Within ML-r²SCAN+rVV10 with HSE06 band edges, Pm-3m BaZrO3(100) on Fm-3m Rb2PbCl6(100) is found to have a valence-band edge of the film above that of the substrate of 0.85 eV.
Within ML-r²SCAN+rVV10 with HSE06 band edges, the AlP (110)/GaF3 (10-14) interface is found to have a valence-band edge of the film above that of the substrate of 5.34 eV.
Within ML-r²SCAN+rVV10 with HSE06 band edges, the Ba2TiO4 (10-1)/CuAlS2 (110) interface is found to have a valence-band edge of the film above that of the substrate of -2.23 eV.
Within ML-r²SCAN+rVV10 with HSE06 band edges, the CaWO4 (101)/Ca3VN3 (100) interface is found to have a valence-band edge of the film above that of the substrate of -4.18 eV.
Within ML-r²SCAN+rVV10 with HSE06 band edges, the SrN6 (001)/AlGa3N4 (010) [wurtzite (11-20)] interface is found to have a valence-band edge of the film above that of the substrate of -0.79 eV.
the KHoS2 (10-14)/Si (110) interface, lattice match 4 was studied in ML-r²SCAN+rVV10 with HSE06 band edges (remark: 4f levels left out), where its valence-band edge of the film above that of the substrate equals -1.82 eV.
the Ca2Ge (100)/MgO (100) interface was studied in ML-r²SCAN+rVV10 with HSE06 band edges, where its valence-band edge of the film above that of the substrate equals 4.54 eV.
Within ML-r²SCAN+rVV10 with HSE06 band edges, P21/m PbTi3O7(100) on R-3m Ca2AsI(10-14) is found to have a valence-band edge of the film above that of the substrate of -2.35 eV.
Within ML-r²SCAN+rVV10 with HSE06 band edges, P4mm BaTiO3(100) on F-43m CdSe(110), fit 2 is found to have a valence-band edge of the film above that of the substrate of -1.82 eV.
the SiGe (110)/ZnSnAs2 (110) interface was studied in ML-r²SCAN+rVV10 with HSE06 band edges, where its valence-band edge of the film above that of the substrate equals 0.31 eV.
the BaAu2P4 (001)/trigonal SiO2 (10-10) interface was studied in ML-r²SCAN+rVV10 with HSE06 band edges, where its valence-band edge of the film above that of the substrate equals 4.26 eV.
Within ML-r²SCAN+rVV10 with HSE06 band edges, the LuNbO4 (22-1)/In6WO12 (0001) interface is found to have a valence-band edge of the film above that of the substrate of 0.21 eV.
the BeF2 (10-11)/BaSnF6 (11-20) interface was studied in ML-r²SCAN+rVV10 with HSE06 band edges, where its valence-band edge of the film above that of the substrate equals -0.46 eV.
Fm-3m NaBr(100) on I-42d AgInS2(110), fit 2 was studied in ML-r²SCAN+rVV10 with HSE06 band edges, where its valence-band edge of the film above that of the substrate equals -1.58 eV.
F-43m InP(110) on Pmna PdP2O6(210) was studied in ML-r²SCAN+rVV10 with HSE06 band edges, where its valence-band edge of the film above that of the substrate equals 1.15 eV.
Within ML-r²SCAN+rVV10 with HSE06 band edges, the cubic CuI (110)/LiF (100) interface is found to have a valence-band edge of the film above that of the substrate of 4.11 eV.